Formula; Symmetry; System; Theory; Remark; Result
Pb₅Pd₁₀Ti₂; Pm; -; ML-r²SCAN; -; estimated bandgap 0.00 eV
amorphous 76.1SnO₂·8.7Ga₂O₃·10.9GeO₂·4.3WO₃; -; -; ML-r2SCAN+rVV10; a learned potential made the glass; mass density (ρ) 6.23 g cm⁻³
Ir2B; Fddd; (111) surface; ML-r²SCAN; -; workfunction 5.14 eV
MnSr₅O₆ (141) surface; Pca2₁; -; ML-r2SCAN+U; -; VBM depth below vacuum 2.61 eV
Pnma Co2Si(001) on P63mc InN(10-10); -; -; ML-r2SCAN+rVV10; this method failed a lab check; work of separation 2.69 J/m^2
amorphous Si59Ge26Mg15 oxide; -; -; ML-r²SCAN; a learned potential made the glass; static relative permittivity εr 5.26
Zn2Co2Hg2O5; Cmme; neutral O vacancy, O-rich; ML-r2SCAN+U; -; energy of formation 3.14 eV
amorphous 79.3SnO₂·8.7In₂O₃·12WO₃; -; -; ML-r2SCAN+rVV10; a learned potential made the glass; E_form -1.80 eV/atom
RhRuGe₂; P3̄m1; -; ML-r²SCAN; -; resistivity ρ at 300 K 16.7 uOhm cm
SnZn₂O₄; Cmmm; point defect C_O, in the growth regime where the defect forms most readily; ML-r2SCAN with HSE06 band edges; further charges may be stable; E_form (EF at midgap) 3.81 eV
InGaAlSb3; Imm2; Au on Ga's site, in the growth that favours it most; ML-r2SCAN+rVV10 with HSE06 band edges; further charges may be stable; E_form (EF at midgap) 1.28 eV
Sr(001)/VSi-terminated V₃Si(001) interface; -; -; ML-r2SCAN+rVV10; this method failed a lab check; work of separation 1.76 J/m^2
Ga₉AlMn₂; P4/mmm; -; ML-r²SCAN; -; formation energy from the elements -0.02 eV/atom
β-Al₁.₅In₀.₂₅Ga₀.₂₅O₃/β-(AlₓGa₁₋ₓ)₂O₃ (x = 0.625) interface on a (010) β-Al₁.₅Ga₀.₅O₃ substrate; -; -; an ML model of a dielectric-dependent hybrid + spin-orbit coupling; this method failed a lab check; VBO (first layer − the second layer) -0.10 eV
Sr4GeTe2; I-42d; -; ML-r2SCAN+rVV10; -; shear modulus of elasticity 21.2 GPa
Bi₄Sc₅Se; C2/m; -; ML-HSE06; -; estimated bandgap 0.00 eV
In0.625Ga0.375As0.5625P0.4375/GaSb on AlAs0.5Sb0.5(110); -; -; ML-HSE06 + spin-orbit coupling; this method failed a lab check; VBO (first layer − the second layer) -0.96 eV
Rh₂ZnSe₄; Fd3̄m; point defect Mn_Rh; ML-HSE06; further charges may be stable; (0/1-) charge transition level above the VBM 0.59 eV
GaP(110) covered by TiSb; -; -; ML-r2SCAN with HSE06 band edges; this method failed a lab check; Schottky barrier Φn 1.10 eV
1L PtSe₂ supported on Ag(110); -; -; ML-r2SCAN+rVV10 with HSE06 band edges; this method failed a lab check; Schottky barrier Φn 0.70 eV
Ag₃Cd₄ZrKF₁₆; Im3̄; -; ML-HSE06; -; estimated bandgap 3.64 eV
Li(110) on LaAlO3(10−14) (rhombohedral perovskite structure); -; -; ML-r2SCAN+rVV10; this method failed a lab check; work of separation 1.24 J/m^2
amorphous 84La₂O₃·16Y₂O₃; -; -; ML-r2SCAN with HSE06's shift; "a learned potential made the glass; this method failed a lab check"; estimated Tauc gap 4.91 eV
cubic NaBr(100)/cubic VH₂(111) interface; -; -; ML-r2SCAN+rVV10; this method failed a lab check; work of separation 0.38 J/m^2